Rh₄Tl₃Al(110) surface (Pm-3m) by an ML model of the study of adsorption in HSE06+D4 (starting from r2SCAN+rVV10's structures) => adsorption energy ΔE_S calculated with HSE06+D4 -1.80 eV
SrSnO₃/SrSn₀.₂₅Ti₀.₇₅O₃, coherently strained to (001)-oriented KNbO₃ by an ML model of a dielectric-dependent hybrid with spin–orbit coupling (remark: this method failed a lab check) => valence band offset Ev(SrSnO₃) − Ev(SrSn₀.₂₅Ti₀.₇₅O₃) -0.73 eV
W₂C(010) (Pbcn)/Bi₂MgO₆(101) (P4₂/mnm) by ML-r2SCAN+rVV10 with HSE06 band edges (remark: this method failed a lab check) => n-type Schottky barrier -1.00 eV
Au₆Pd₂Cu₉Ga₃Zr₅(10-1) surface (P2₁/m) by ML-r2SCAN meta-GGA => surface energy 1.57 J/m^2
ScCoRh2B (P4/mmm) by ML-HSE06 hybrid DFT => predicted band gap 0.00 eV
Ga₄KNO₅ (Amm2) by ML-r2SCAN meta-GGA => high-frequency dielectric constant ε∞ 3.27
Sc₄C₃ (I-43d), H interstitial defect (Hᵢ) by ML-HSE06 hybrid DFT (remark: further charges may be stable) => (+1/0) level relative to the valence band maximum 0.90 eV
Yb₃Ge₅/Si(001) metal-semiconductor junction by ML-r2SCAN with HSE06 band edges (remark: this method failed a lab check) => n-type Schottky barrier 0.15 eV
Ti₂GaN(0001) (P6₃/mmc) on a PbTiO₃(100) (P4mm) substrate by ML-r2SCAN+rVV10 (remark: this method failed a lab check) => W_sep 3.20 J/m^2
monolayer PbI2 on HfSiS by ML-r2SCAN+rVV10 => Wad (unrelaxed) 0.23 J/m^2
MnCs₂SiTe₄ (Fddd), at 300 K by ML-r2SCAN+rVV10 => lattice contribution to thermal conductivity in the isotopically pure limit 0.37 W/m·K
Al₂O₃(01-12) (R-3c) on an AgInTe₂(001) (I-42d) substrate by ML-r2SCAN+rVV10 (remark: this method failed a lab check) => W_sep 0.41 J/m^2
P₈Se₃S₉ (P-1), B interstitial defect (Bᵢ) by an ML model of the study of a defect (r2SCAN+rVV10, against HSE06's band edges) (remark: further charges may be stable) => defect formation energy E_f (EF at midgap, most favorable chemical potentials) 2.13 eV
MgO (Fm-3m), O vacancy by ML-DD-RSH-CAM (remark: further charges may be stable) => (+1/0) level relative to the valence band maximum 5.12 eV
WB₂(0001) (P6₃/mmc)/ZrMo₂O₈(001) (C2/c), lattice match 2 by ML-r2SCAN+rVV10 with HSE06 band edges (remark: this method failed a lab check) => n-type Schottky barrier 0.48 eV
Ti3NiPt2GaAl2 (Amm2) by ML-r2SCAN meta-GGA => predicted band gap 0.00 eV
In₂FeSe₃S (P2₁/c) by ML-r2SCAN+rVV10 => K0 37.3 GPa
Ba₂ZnN₂(001) (I4/mmm) with a Li₃TaO₄(001) (C2/c) overlayer by ML-r2SCAN+rVV10 with HSE06 band edges => valence band offset Ev(Li₃TaO₄) − Ev(Ba₂ZnN₂) -3.41 eV
Mo3O3(PO4)2 (P21/c) by ML-r2SCAN+U => effective hole mass 4.3 m₀
Mg3Ge3Bi4O15 (Pbca) by ML-r2SCAN+U (remark: without LO-TO splitting) => highest Γ-point phonon frequency 846 cm^-1
Cd₃Os–a-HfSiO₄ interface by ML-r2SCAN meta-GGA (remark: a learned potential made the glass) => W_sep (unrelaxed) 0.41 J/m^2
Ca₂BaAs₂ (P-3m1) by ML-GW (G0W0@r2SCAN) => predicted band gap 2.55 eV
P4/mmm TiAl(101) on I-42d AgInTe2(001) by ML-r2SCAN+rVV10 with HSE06 band edges (remark: this method failed a lab check) => n-type Schottky barrier 0.32 eV
Ag₃Dy₃Sb₄(100) surface (I-43d), from the bulk band edges by ML-HSE06 hybrid DFT (remark: 4f levels left out) => IP 4.43 eV